Machine-learning estimates, not calculations

1. bixbyite Y2O3, Cu on Y's site next to Sn on Y's site: ML-estimated HSE06 (remark: shallow levels aren't counted) depth of the -1/-3 level below the CBM 1.28 eV
2. hafnon, HfSiO4, C_Si-Sr_Si complex: surrogate HSE06 (remark: shallow levels aren't counted) E_C − ε(0/-1) 5.03 eV
3. diamond-cubic Ge (Fd-3m), Sb on Ge's site next to interstitial N: surrogate HSE06 (remark: shallow levels aren't counted) +1/0 level below the conduction band minimum 0.56 eV
4. zinc-blende InP (F-43m), Ni in place of one In atom next to a F_i interstitial: ML-estimated HSE06 (remark: shallow levels aren't counted) distance of the 0/-1 level below the conduction band 0.59 eV
5. β-Ga2O3 (C2/m), substitutional Li on the Ga site and O at an interstitial site on neighbouring sites: ML-predicted HSE06 (remark: shallow levels aren't counted) +2/+1 thermodynamic level below the CBM 3.33 eV
6. alpha-quartz SiO2 (P3221), Fe on Si's site next to interstitial Na: ML-predicted HSE06 (remark: shallow levels aren't counted) ε(+1/0) measured down from the conduction band edge 6.62 eV
7. zinc-blende GaAs, Li_Ga-Ta_Ga pair: ML-HSE06 (remark: shallow levels aren't counted) 0/-1 level below the conduction band minimum 0.23 eV
8. zinc-blende CdTe, complex of silicon in place of one tellurium atom and an extra, interstitial hydrogen atom: ML-predicted HSE06 (remark: shallow levels aren't counted) CBM-referenced depth of ε(+1/-1) 1.05 eV
9. Hf0.5Zr0.5O2 in hafnia's polar orthorhombic form, with Hf and Zr in alternate (001) planes, Ga on O's site next to interstitial Mn: surrogate HSE06 (remark: shallow levels aren't counted) charge transition level (+5/+4) below the conduction band minimum 3.55 eV
10. 4H-SiC, Sb on Si's site next to interstitial C: ML-predicted HSE06 (remark: shallow levels aren't counted) transition level below conduction band (+2/+1) 2.11 eV
11. zircon-type ZrSiO4, interstitial Co paired with Y at a site normally held by Zr at nearest-neighbour distance: surrogate HSE06 (remark: shallow levels aren't counted) charge transition level (+2/+1) below the conduction band minimum 5.23 eV
12. molybdenite (MoS2) (P63/mmc), Re occupying one Mo site as a nearest neighbour of a single F atom replacing S: ML-predicted HSE06 (remark: shallow levels aren't counted) transition level below conduction band (+1/0) 0.91 eV
13. hexagonal La2O3, substitutional Mn on the La site immediately neighbouring the C_i defect: ML-HSE06 (remark: shallow levels aren't counted) depth of the +5/+4 level below the CBM 4.5 eV
14. Si, silicon self-interstitial neighboring a vanadium interstitial defect: surrogate HSE06 (remark: shallow levels aren't counted) trap depth E_c − E_t (0/-) 0.04 eV
15. CaF2 (Fm-3m), complex of a Be_Ca substitution and a V_F vacancy: ML-HSE06 (remark: shallow levels aren't counted) transition level below conduction band (0/-1) 1.38 eV
16. wurtzite ZnO (P63mc), substitutional Re on the Zn site with substitutional Mg on the Zn site as its nearest neighbour: ML-HSE06 (remark: shallow levels aren't counted) +3/+2 thermodynamic level below the CBM 1.41 eV
17. fluorite CeO2, Ga replacing a Ce atom paired with a Cr interstitial: ML-estimated HSE06 (remark: shallow levels aren't counted) energy of the 0/-1 transition below the conduction band bottom 0.56 eV
18. cubic Sc2O3, 1NN complex of H at an interstitial site with an extra C atom between lattice sites: surrogate HSE06 (remark: shallow levels aren't counted) +5/+3 level below the conduction band minimum 3.74 eV
19. C (Fd-3m, cubic), complex formed by a H interstitial and a substitutional vanadium dopant: estimated HSE06 (remark: shallow levels aren't counted) (0/−) acceptor level below the conduction band 0.75 eV
20. hexagonal BN, Ni on B's site next to a vacancy of N: surrogate HSE06 (remark: shallow levels aren't counted) charge transition level (-1/-2) below the conduction band minimum 0.86 eV
21. monoclinic ZrO2 (P21/c), Mg at a site normally held by Zr paired with interstitial K at nearest-neighbour distance: estimated HSE06 (remark: shallow levels aren't counted) transition level below conduction band (+1/-1) 4.08 eV
22. polar orthorhombic HfO2, complex of Lu occupying one Hf site and Ba on the Hf sublattice at nearest-neighbour separation: ML-predicted HSE06 (remark: shallow levels aren't counted) 0/-1 level below the conduction band minimum 5.17 eV
23. alpha-Al2O3 (R-3c), one Li atom in an interstitial position in the first coordination shell of the N-on-O substitution: ML-HSE06 (remark: shallow levels aren't counted) ε(+2/+1) measured down from the conduction band edge 7.16 eV
24. wurtzite GaN (P63mc), Be_Ga-Co_i complex: ML-HSE06 (remark: shallow levels aren't counted) +2/+1 transition level relative to the CBM (downward) 2.56 eV